Surrogate-model predictions

compound	symmetry	system	functional	result
β-Si3N4	P63/m	Li on Si's site next to a vacancy of N	estimated DFT-HSE06	complex binding energy (Li_Si⁰ + V_N⁺ → (Li_Si–V_N)⁺, energy released on pairing) 3.33 eV
theta-Al₂O₃	-	C–Cr complex (C_O–Crᵢ)	estimated DFT-HSE06	complex binding energy (neutral defects, energy released on pairing) 3.42 eV
HfO₂	No. 29	Hf–N complex (Hfᵢ–Nᵢ)	surrogate DFT-HSE06	complex binding energy (Hfᵢ³⁻ + Nᵢ⁻ → (Hfᵢ–Nᵢ)⁴⁻, energy released on pairing) 0.31 eV
cubic diamond (C)	-	Al–Fe complex (Al_C–Feᵢ)	estimated DFT-HSE06	complex binding energy (Al_C⁻ + Feᵢ⁺ → (Al_C–Feᵢ)⁰, energy released on pairing) 1.72 eV
bixbyite In₂O₃	-	As–Mo complex (AsO–MoIn)	ML-predicted DFT-HSE06	complex binding energy (As_O³⁺ + Mo_In³⁺ → (As_O–Mo_In)⁶⁺, energy released on pairing) -2.26 eV
h-BN	No. 194	Be–W complex (BeB–WB)	surrogate DFT-HSE06	complex binding energy (Be_B⁻ + W_B⁺ → (Be_B–W_B)⁰, energy released on pairing) 1.23 eV
InGaZnO₄	No. 10	Mg–Sr complex (MgIn–SrIn), alloy in an ordered configuration	ML-estimated DFT-HSE06	complex binding energy (Fermi level at the conduction band minimum, energy released on pairing) -0.31 eV
GaN	-	As–Ni complex (As_N–Niᵢ)	surrogate DFT-HSE06	complex binding energy (As_N⁰ + Niᵢ⁺ → (As_N–Niᵢ)⁺, energy released on pairing) 0.31 eV
rutile GeO2	P42/mnm	Hf on Ge's site next to interstitial Cu	estimated DFT-HSE06	complex binding energy (Hf_Ge⁰ + Cuᵢ⁺ → (Hf_Ge–Cuᵢ)⁺, energy released on pairing) 0.23 eV
4H-SiC	P63mc	F on Si's site next to Sn on Si's site	surrogate DFT-HSE06	complex binding energy (Fermi level at the valence band maximum, energy released on pairing) 0.25 eV
beta-Ga2O3	C2/m	Li on Ga's site next to Te on O's site	estimated DFT-HSE06	complex binding energy (Li_Ga²⁻ + Te_O²⁺ → (Li_Ga–Te_O)⁰, energy released on pairing) 2.89 eV
cubic Y2O3	Ia-3	B on Y's site next to Mg on Y's site	ML-DFT-HSE06	complex binding energy (B_Y⁻ + Mg_Y⁻ → (B_Y–Mg_Y)²⁻, energy released on pairing) 0.05 eV
ordered Hf₀.₅Zr₀.₅O₂	No. 7	Ag–As complex (AgHf–AsO), alloy in an ordered configuration	ML-DFT-HSE06	complex binding energy (neutral defects, energy released on pairing) 5.75 eV
ZnTe	F-43m	P on Zn's site next to Si on Zn's site	ML-predicted DFT-HSE06	complex binding energy (P_Zn⁻ + Si_Zn²⁺ → (P_Zn–Si_Zn)⁺, energy released on pairing) 0.97 eV
Si	-	N–Co complex (N_Si–Coᵢ)	estimated DFT-HSE06	complex binding energy (neutral defects, energy released on pairing) 1.74 eV
α-quartz SiO2	P3221	Hf on Si's site next to Li on Si's site	ML-DFT-HSE06	complex binding energy (Fermi level at the valence band maximum, energy released on pairing) 1.67 eV
HfSiO4	I41/amd	P on Si's site next to Sb on Hf's site	estimated DFT-HSE06	complex binding energy (P_Si⁺ + Sb_Hf⁺ → (P_Si–Sb_Hf)²⁺, energy released on pairing) -0.32 eV
CuAu-type In₀.₅Ga₀.₅As	-	Al–Cd complex (AlGa–CdGa), alloy in an ordered configuration	estimated DFT-HSE06	complex binding energy (Al_Ga⁰ + Cd_Ga⁻ → (Al_Ga–Cd_Ga)⁻, energy released on pairing) -0.01 eV